- Zn0.53Hf0.47O1.24N0.153 glass: ML-r²SCAN+rVV10 (remark: a learned potential made the glass) modulus of elasticity in tension 120 GPa
- Nb2PS2 in P3m1: ML-HSE06+D3 predicted band gap 0.00 eV
- Al0.625Ga0.375As0.5Sb0.5/ZnTe heterojunction, pseudomorphic on GaSb(001): ML-HSE06+SOC (remark: this method failed a lab check) ΔE_v (first layer relative to the second layer) 0.32 eV
- InBO3 (10-14)/Y2SiO5 (11-1) interface: ML-r²SCAN+rVV10 (remark: this method failed a lab check) ideal work of separation 1.45 J/m²
- Zn2TeS in Pna21: ML-r2SCAN high-frequency dielectric constant 6.63
- PbYGe in Cmcm: ML-r2SCAN enthalpy of formation -0.59 eV per atom
- Nb2AgAsS10(110) surface in C2/c, from the bulk band edges: ML-HSE06 ionization potential 5.63 eV
- ZrRu (110)/Bi2SiO5 (110) interface: ML-r²SCAN+rVV10 (remark: this method failed a lab check) ideal work of separation 2.64 J/m²
- Hf2Ga(111) surface in Fd-3m: ML-r2SCAN work function Φ 4.13 eV
- Fm-3m ScSe(100) on P4/nmm BiOCl(001): ML-r²SCAN+rVV10 with HSE06 band edges (remark: this method failed a lab check) n-type SBH -0.57 eV
- CuS2 (100)/Mo2N (001) interface: ML-r²SCAN+rVV10 (remark: this method failed a lab check) ideal work of separation 2.53 J/m²
- monolayer PtSe2 on Cu3Au(111): ML-r²SCAN+rVV10 with HSE06 band edges (remark: this method failed a lab check) n-type SBH 0.87 eV